crystal & space group & functional & electron band mass [m0] \\
\hline
PbSr$_{3}$Se$_{2}$S$_{2}$ & P4/mmm & ML-r²SCAN+rVV10 & 0.208 \\
Ba$_{2}$TeS$_{8}$O$_{28}$ & P2$_{1}$/c & ML-DFT (r2SCAN) & 14.1 \\